{"formula": "MnNiGePdO6", "sg": "Cc", "xc": "ML-r2SCAN+U shifted to the HSE06 gap", "589 nm absorption coefficient due to k-conserving transitions [per μm]": 10.5}